Throughout this document, values are a machine-learned model's estimates of what the named functional would produce, not calculations or measurements. Some random noise has been added.

For the Re/Si(001) heterointerface hosting Na at an interstitial site (remark: an idealized interface), the interfacial dopant segregation energy expected from ML-r2SCAN is -1.8 eV.
If you need the interstitial binding energy (relative to the existing neutral cluster and a distant neutral interstitial, positive if bound) for silicon containing the Hf_i defect attached to a vacancy whose nearest neighbours include one S, ML-HSE06 gives 2.8 eV.
The value we adopt for the ML-r2SCAN segregation energy (best interface site versus semiconductor bulk, negative values favour pile-up) of the TiAl2/Si(001) heterointerface hosting a single H interstitial (remark: an idealized interface) is -0.82 eV.
Our ML-HSE06 estimate of the binding energy (neutral pair relative to its separate neutral parts, positive if bound) for an interstitial H atom and one Cr atom in place of a host Si atom side by side in silicon is 2.1 eV.
With ML-HSE06, the total association energy (energy released when the vacancy and all dopants come together, all species neutral) for a vacant site bordered by three Be in substitutional positions in germanium is 1.9 eV.
Estimated pair binding energy (neutral charge states, negative if unbound) for the Li_i defect taken up by an empty O lattice site in HfO2 (P21/c) (ML-HSE06): 1.33 eV.
ML-r2SCAN predicts the dopant segregation energy for an interface between Sc (hcp) and Ge(110) containing substitutional B (remark: an idealized interface) to be -0.7 eV.
The complex binding energy (sum of the two neutral formation energies minus that of the neutral pair) obtained with ML-HSE06 for silicon containing one Ti atom in an interstitial position and Zr substituting for Si as nearest neighbours is 0.97 eV.
The short answer is that the ML-HSE06 defect binding energy (pair and separate parts all uncharged, positive means bound) for one Nb atom in place of a host Si atom next to the Pd_i defect in Si is about 1.5 eV.
[ML-r2SCAN] The best-site segregation energy for the Cl_i defect at the interface that Si(001) forms with Ta2Co (remark: an idealized interface) is about -3.62 eV.
The segregation energy (best interface site versus semiconductor bulk, negative values favour pile-up) obtained with ML-r2SCAN for Bi on the Si sublattice placed at the YGe-on-Si(001) interface (remark: an idealized interface) is about -1.6 eV.
